Output of a DFT surrogate for materials that may not exist (not first-principles results).

SrCuAl$_{3}$ (space group #107) by ML-r²SCAN → reflectance (550 nm) 56 %
La2Hg4Zn3Ge (space group P-4m2) by ML-r²SCAN → reflectance (550 nm) 58 %
CaMg$_{3}$ (space group #221) by ML-r²SCAN → reflectance (550 nm) 79 %
NiGe$_{2}$Al$_{6}$ (space group #189) by ML-r²SCAN → reflectance (550 nm) 68 %
MgYPd2 (space group P21/m) by ML-r²SCAN → reflectance (550 nm) 55 %
Gd2Pt6SnB (space group R-3m) by ML-r²SCAN → reflectance (550 nm) 53 %
GaCu$_{2}$Ni$_{2}$Sn$_{4}$Pd (space group #166) by ML-r²SCAN → reflectance (550 nm) 64 %
MgNi$_{2}$Ga$_{2}$ (space group #139) by ML-r²SCAN → reflectance (550 nm) 56 %
Al$_{3}$InSb$_{2}$ (space group #63) by ML-r²SCAN → reflectance (550 nm) 67 %
ZrZn$_{3}$ (space group #166) by ML-r²SCAN → reflectance (550 nm) 49 %
Sr$_{5}$Ca$_{4}$ (space group #12) by ML-r²SCAN → reflectance (550 nm) 74 %
SrIr2Si2 (space group I4/mmm) by ML-r²SCAN → reflectance (550 nm) 42 %
TaAuGa2 (space group P4/mmm) by ML-r²SCAN → reflectance (550 nm) 49 %
HfPd$_{5}$Nb$_{4}$ (space group #123) by ML-r²SCAN → reflectance (550 nm) 61 %
YMg$_{8}$Ga$_{3}$Sn (space group #189) by ML-r²SCAN → reflectance (550 nm) 70 %
Ce$_{2}$Ru$_{2}$C$_{3}$ (space group #12) by ML-r²SCAN → reflectance (550 nm) 50 %
La5Pd5Sb2 (space group C2/m) by ML-r²SCAN → reflectance (550 nm) 43 %
Nb$_{3}$Se$_{2}$ (space group #39) by ML-r²SCAN → reflectance (550 nm) 51 %
La$_{2}$Pd$_{4}$AuPt$_{3}$ (space group #115) by ML-r²SCAN → reflectance (550 nm) 53 %
NiPdSn (space group #11) by ML-r²SCAN → reflectance (550 nm) 55 %
MnCo$_{5}$ (space group #12) by ML-r²SCAN → reflectance (550 nm) 55 %
GeAgSi (space group #189) by ML-r²SCAN → reflectance (550 nm) 55 %
SrAu3Si2 (space group C2/m) by ML-r²SCAN → reflectance (550 nm) 54 %
Hf$_{15}$Zr$_{3}$Ti$_{5}$V$_{16}$Zn (space group #1) by ML-r²SCAN → reflectance (550 nm) 55 %